amorphous tin silicon hafnium oxide (Sn0.53Si0.3Hf0.17O2); ML-r²SCAN+rVV10 (remark: a learned potential made the glass); ρ: 5.68 g/cc
EuSnI4 (space group P2/m), (20-1) facet; ML-r²SCAN; surface energy σ: 0.08 J/m2
Sc5Nb2InO14 (space group P-6m2), (11-20) facet; ML-r²SCAN+rVV10; surface energy σ: 1.30 J/m2
KAcTiO4 (space group P4/nmm), (001) facet; ML-r²SCAN; valence band maximum below the vacuum level: 4.00 eV
PbSnO3–BiAl0.5Y0.5O3 heterointerface grown on PbZr0.75Ti0.25O3(001); an ML model of a dielectric-dependent hybrid with spin–orbit coupling (remark: this method failed a lab check); band offset CBM(second layer) − CBM(first layer): 0.34 eV
amorphous hafnium barium silicon oxide (Ba/(Hf+Ba+Si) = 0.2, Si/(Hf+Ba+Si) = 0.16); ML-r²SCAN+rVV10 (remark: a learned potential made the glass); ρ: 7.27 g/cc
tantalum (Ta) (space group P63/mmc), single selenium impurity atom; ML-r²SCAN; E_sol relative to the pure solute element: -0.02 eV
InGaSb2 (space group Pna21); ML-r²SCAN; static k value: 17.0
K2PtCl6(100) [Fm-3m] on a SiGe(110) [F-43m] substrate; ML-r²SCAN+rVV10 with HSE06 band edges; band offset VBM(film) − VBM(substrate): -1.88 eV
PdPtZn (space group P4/mmm), (001) facet; ML-r²SCAN; E_vac − E_F: 4.56 eV
Ge3MoSe6 (space group P1); ML-r²SCAN+rVV10; heat of formation: -0.36 eV/atom
FeCo2NiPd6Pt (space group P4/mmm); ML-r²SCAN; ħω_p: 5.76 eV